Machine-learning estimates, not calculations

compound, functional, remark, work of separation W_sep [J m-2]
Pm-3m TaIr3(100) grown on I4/mmm K2MgH4(001), estimated r2SCAN+rVV10, this method failed a lab check: work of separation, 1.37
Immm V3B4(001) grown on C2/m zinc pyrovanadate (111), estimated r2SCAN+rVV10, this method failed a lab check: work of separation, 2.95
P63/mmc AuSn(10-11) on R-3m AgScO2(01-12), estimated r2SCAN+rVV10, this method failed a lab check: work of separation, 0.9
Pm-3m YbIn(111) grown on P-3m1 magnesium antimonide (10-11), estimated r2SCAN+rVV10, this method failed a lab check: work of separation, 1.09
Pnma PtSi(011) on R-3m MgAl2Se4(0001), estimated r2SCAN+rVV10, this method failed a lab check: work of separation, 0.33
Fd-3m PrPt2(111) on P63/mmc Tc(10-11), estimated r2SCAN+rVV10, -, 3.89
I4/mcm Hf2Ge(211) grown on Pm-3m SrMg(100), estimated r2SCAN+rVV10, -, 2.1
P2/c magnesium tungstate (110) grown on Ama2 Sr2SnS4(010), estimated r2SCAN+rVV10, -, 0.65
Fm-3m TaN(100) on P-4m2 InGaAs2(100) [zincblende (110)], estimated r2SCAN+rVV10, this method failed a lab check: work of separation, 1.25
platinum(111) in contact with Sr-terminated SrVO3(001), estimated r2SCAN+rVV10, "this method has passed no lab check, and failed one on pairs that react", 1.62
I4/mmm titanium trialuminide (001) grown on Pbam Bi2Al4O9(010), estimated r2SCAN+rVV10, this method failed a lab check: work of separation, 1.63
P-6m2 zirconium monotelluride (10-10) grown on Fm-3m thorium monophosphide (100), estimated r2SCAN+rVV10, -, 0.78
P3_221 CaIr2P2(10-10) grown on Fm-3m calcium oxide (100), estimated r2SCAN+rVV10, -, 1.15
R-3m NaInS2(10-11) grown on I4/mmm bismuth oxytelluride (101), estimated r2SCAN+rVV10, -, 0.64
P-42_1c Pd4Se(110) grown on R-3c LaCuO3(11-20), estimated r2SCAN+rVV10, -, 2.29
P2_1/c molybdenum dioxide (010) grown on Pm-3m SrTl(110), estimated r2SCAN+rVV10, -, 1.48
P21/m ZrS3(001) on P63/mmc InSe(0001), estimated r2SCAN+rVV10, -, 0.27
Fm-3m zirconium dodecaboride (110) grown on Ama2 Sr2SnS4(010), estimated r2SCAN+rVV10, this method failed a lab check: work of separation, 1.19
Pbam Y4C5(100) grown on F-43m gallium arsenide (110), estimated r2SCAN+rVV10, this method failed a lab check: work of separation, 1.14
Pnma SrNbO3(010) grown on F-43m boron nitride (100), estimated r2SCAN+rVV10, this method failed a lab check: work of separation, 2.39
P6_3/mmc lutetium(0001) grown on P4_2/mnm magnesium fluoride (100), estimated r2SCAN+rVV10, this method failed a lab check: work of separation, 1.17
P6_3/mmc manganese arsenide (10-10) grown on I4/mcm barium ditelluride (101), estimated r2SCAN+rVV10, this method failed a lab check: work of separation, 1.05
Fm-3m Co2MnSi(111) grown on Fd-3m carbon(111), estimated r2SCAN+rVV10, this method failed a lab check: work of separation, 4.86
I-42d copper indium sulfide (110) grown on Pnma neodymium scandate (100), estimated r2SCAN+rVV10, -, 1.15